# Learned estimates of DFT results for possibly hypothetical materials

| Compound | Space group | Method | VB spin-splitting coefficient α [eV Å] |
|---|---|---|---|
| Ba2CrO5 | Pmc21 | ML-r2SCAN + spin-orbit coupling | 0.064 |
| BaCa2Po3 | Immm | ML-r2SCAN + spin-orbit coupling | 0.000 |
| PbCdI4 | C2/m | ML-r2SCAN + spin-orbit coupling | 0.000 |
| GaAl2F9 | P321 | ML-r2SCAN + spin-orbit coupling | 0.071 |
| SrSnS12 | Fm-3m | ML-r2SCAN + spin-orbit coupling | 0.000 |
| KRhGeSeS3 | R-3 | ML-r2SCAN + spin-orbit coupling | 0.000 |
| Hf2LaNpO6 | P21/c | ML-r2SCAN + spin-orbit coupling | 0.000 |
| LiFeGa2Te4 | I-4 | ML-r2SCAN + spin-orbit coupling | 0.155 |